| formula | symmetry | system | theory | remark | result |
|---|---|---|---|---|---|
| a-Si0.81Mg0.19O1.29N0.34 | - | - | ML-HSE | a learned potential made the glass | predicted gap with tail states 4.7 eV |
| SrZn2AuSi (strontium zinc gold silicide) | No. 107 | - | ML-r²SCAN | - | plasma frequency 5.5 eV |
| magnesium gallium oxide (MgGa2O4) | No. 4 | O_i center | ML-HSE | further charges may be stable | transition level above valence band (0/-1) 2.9 eV |
| amorphous Ge11Fe16In19Se54 | - | - | ML-r²SCAN | a learned potential made the glass | static dielectric constant 17 |
| Ca-Pd-Zn-In compound Ca2Pd3ZnIn4 | No. 69 | - | ML-r²SCAN | - | formation energy -0.6 eV/atom |
| amorphous Nb52B23Ca14Al11 oxynitride with 34% N | - | - | ML-r²SCAN | a learned potential made the glass | static dielectric constant 18 |
| LaIr2Si4 (lanthanum iridium silicide) | No. 139 | - | ML-r²SCAN | - | formation energy -0.8 eV/atom |
| Gd2GeO4(CO3) | P-1 | Be on Gd's site | ML-r2SCAN with HSE06 band edges | further charges may be stable | transition level above valence band (+1/0) 1.0 eV |
| Ca-Y-Mg-Pt compound Ca4Y12Mg2Pt3 | No. 123 | - | ML-r²SCAN | - | bulk modulus 41 GPa |
| amorphous Sb8Ga7Te4Se81 | - | - | ML-HSE | a learned potential made the glass | predicted gap without tail states 1.7 eV |
| NaPt3Si2 | Imm2 | - | ML-PBEsol + spin-orbit coupling | - | resistivity at 300 K 44 μΩ cm |
| crystalline Ta3V on amorphous Al2O3 with 2 O/nm² between them | - | - | ML-r²SCAN | a learned potential made the glass; this method failed a lab check | effective work function 4.0 eV |